Properties predicted by machine learning for materials that may not exist (not simulated directly).

ML-r2SCAN run on monoclinic Ba2 Ge1 Te4 [Pc, #7], (0 1 1)-oriented surface finished: ionisation energy = 4.58 eV
ML-r2SCAN+rVV10 run on rhombohedral As2 K4 Zn1 [R-3m, #166], (11-23)-oriented surface finished: ionisation energy = 2.52 eV
ML-r2SCAN+rVV10 run on triclinic Ca4 O12 Te1 W1 Zn2 [P-1, #2], (1 2 0)-oriented surface finished: ionisation energy = 6.23 eV
ML-r2SCAN run on orthorhombic Cu1 Li2 O4 V1 [Pmn21, #31], (1 1 0)-oriented surface finished: ionisation energy = 3.99 eV
ML-r2SCAN run on trigonal O8 Si1 Sn3 [P3221, #154], (10-13)-oriented surface finished: ionisation energy = 7.59 eV
ML-r2SCAN run on tetragonal As1 O4 Sc1 [I41/a, #88], (0 0 1)-oriented surface finished: ionisation energy = 8.16 eV
ML-r2SCAN run on monoclinic O8 Sr3 V2 [C2/m, #12], (2 0 -1)-oriented surface finished: ionisation energy = 5.03 eV
ML-r2SCAN run on tetragonal Ag1 O4 Ti1 Y1 [P-421m, #113], (0 0 1)-oriented surface finished: ionisation energy = 5.52 eV
ML-r2SCAN+rVV10 run on orthorhombic Au1 Cs1 Pa1 Te3 [Cmcm, #63], (0 1 0)-oriented surface finished: ionisation energy = 2.10 eV
ML-r2SCAN+rVV10 run on monoclinic I6 Sn2 Sr1 [C2/m, #12], (2 0 -1)-oriented surface finished: ionisation energy = 6.16 eV
ML-r2SCAN run on orthorhombic O6 S2 Sr1 [Cmcm, #63], (1 1 0)-oriented surface finished: ionisation energy = 7.07 eV
ML-r2SCAN run on La2B4O9 [P-1], (10-1) surface finished: ionisation energy = 6.63 eV
ML-r2SCAN+rVV10 run on rhombohedral P3 Rb1 Zn4 [R-3m, #166], (01-15)-oriented surface finished: ionisation energy = 3.56 eV
ML-r2SCAN+rVV10 run on Pd2Ir2S5 [Pna21], (310) surface finished: ionisation energy = 5.42 eV
ML-r2SCAN run on tetragonal Mo1 O8 Y2 Zr1 [I-4, #82], (0 0 1)-oriented surface finished: ionisation energy = 7.33 eV
ML-r2SCAN+rVV10 run on monoclinic Cd7 Co1 Cr22 S40 [Cm, #8], (0 0 1)-oriented surface finished: ionisation energy = 4.99 eV
ML-r2SCAN run on trigonal Al1 Ge1 Te1 [P-3m1, #164], (0001)-oriented surface finished: ionisation energy = 4.76 eV
ML-r2SCAN run on BaSr2Hf2Mo4O21 [Cmm2], (100) surface finished: ionisation energy = 7.07 eV
ML-r2SCAN+rVV10 run on BeZn2Te3 [Imm2], (100) surface finished: ionisation energy = 5.46 eV
ML-r2SCAN run on GeWO4 [P213], (210) surface finished: ionisation energy = 6.88 eV
ML-r2SCAN run on Sb2Te3 [R-3m], (0001) surface finished: ionisation energy = 5.05 eV
ML-r2SCAN run on orthorhombic B2 Ga2 Hf1 O7 [Pbcn, #60], (1 1 0)-oriented surface finished: ionisation energy = 6.33 eV
ML-r2SCAN run on La2Be2SiO7 [P-421m], (100) surface finished: ionisation energy = 5.61 eV
ML-r2SCAN run on orthorhombic I1 O7 Tb3 [C2221, #20], (1 1 0)-oriented surface (remark: 4f levels left out) finished: ionisation energy = 5.61 eV